| formula | symmetry | method | remark | result |
|---|---|---|---|---|
| NaErS2(0001) (R-3m)/Si(110) (Fd-3m) stack, lattice match 3 | - | ML-r2SCAN+rVV10 with HSE06 band edges | 4f levels left out | conduction offset (film less substrate) 2.16 eV |
| Si2O3(SO4) | Pmn21 | ML-r2SCAN+rVV10 and r2SCAN | - | largest clamped film e31f 0.244 C/m² |
| CaIrAl4Si2 | P4/mmm | ML-r2SCAN meta-GGA | - | interband ε2 (0.5 eV) 25.9 |
| C7H6BrN5 | #2 | ML-r2SCAN+rVV10 shifted to the HSE06 gap | - | Abbe number 20.9 |